Surrogate-model predictions:

With ML-r²SCAN+rVV10 with HSE06 band edges, we obtain for TaN(11-20) (P-62m) deposited on tetragonal MgF2(110) (remark: this method failed a lab check) an n-type barrier height of 4.0 eV. With ML-r²SCAN+rVV10 with HSE06 band edges, we obtain for body-centered cubic Nb(100) deposited on orthorhombic RuAs2(101) (remark: this method failed a lab check) an n-type barrier height of 0.5 eV. Calculations on face-centered cubic Au(111) deposited on hexagonal BeO(11-20), lattice match 4 with ML-r²SCAN+rVV10 with HSE06 band edges (remark: this method failed a lab check) yield an n-type barrier height of 5.4 eV. With ML-r²SCAN+rVV10 with HSE06 band edges, we obtain for Fm-3m Pt(110) on Ima2 Ba2In2O5(100) (remark: this method failed a lab check) an n-type barrier height of 1.4 eV. Calculations on cubic FeRh(110) deposited on cubic AlAs(110) with ML-r²SCAN+rVV10 with HSE06 band edges (remark: this method failed a lab check) yield an n-type barrier height of 0.7 eV. With ML-r²SCAN+rVV10 with HSE06 band edges, we obtain for cubic ScS(100) deposited on polar orthorhombic ZrO2(100) (remark: this method failed a lab check) an n-type barrier height of 0.8 eV. With ML-r²SCAN+rVV10 with HSE06 band edges, we obtain for Pm-3m Pd3Sn(110) on Fm-3m CaO(100) (remark: this method failed a lab check) an n-type barrier height of 2.7 eV. Calculations on hexagonal Nb3Te4(11-20) deposited on cubic BAs(111)A, lattice match 4 with ML-r²SCAN+rVV10 with HSE06 band edges (remark: this method failed a lab check) yield an n-type barrier height of 1.1 eV.